Output of a DFT surrogate for possibly hypothetical materials:

GaBSb2 (I-42d, No. 122) was studied in ML-r2SCAN and r2SCAN+rVV10, where its static dielectric constant ε_0 equals 15.0. S-site N in CdInAsS (R3m, No. 160) was studied in ML-HSE06 (remark: further charges may be stable), where its transition level ε(0/−) measured from the VBM equals 0.02 eV. Within ML-r2SCAN, a Ni8RhIr2(40-1) slab (C2/m, No. 12) is found to have an energy of oxygen adsorption with the regularized-restored SCAN (r²SCAN) functional of -0.05 eV. K2In2As3 (C2/m, No. 12) (at 300 K) was studied in ML-r2SCAN+rVV10, where its isotopically pure lattice thermal conductivity equals 1.56 W m-1 K-1. Within ML-r2SCAN, a Ti8ZnSi14Sn(031) slab (Imma, No. 74) is found to have a surface formation energy of 1.50 J/m². Within ML-r2SCAN+rVV10, melt-quenched amorphous Ti15.7Ta11.9Zr3.8O68.7 (remark: a learned potential made the glass) is found to have a Young modulus of 108 GPa. ScSiAsO6 (P-31c, No. 163) (temperature: 300) was studied in ML-r2SCAN, where its average LTC at 300 K excluding isotope scattering, from r2SCAN Boltzmann transport calculations equals 20.3 W m-1 K-1. Ag-site Dy in ordered AgInSe0.5S1.5 (C2, No. 5) was studied in ML-HSE06 (remark: further charges may be stable; 4f levels left out), where its transition level ε(+/0) measured from the VBM equals 1.37 eV. Within ML-r2SCAN+rVV10, 1L SnO contacted by Ti3C2Cl2 is found to have a work of adhesion W_adh for rigid separation of 0.19 J/m². Ca3Cr2Zr4O14 (C2) was studied in ML-HSE06, where its predicted VBM–CBM gap equals 4.70 eV. amorphous Ni93La7 oxynitride with 21% N was studied in ML-r2SCAN+rVV10 (remark: a learned potential made the glass), where its formation energy E_f equals -1.10 eV per atom. Within ML-r2SCAN+rVV10, SiTe2Se2 (P31) is found to have an electron band mass of 0.58 m_0.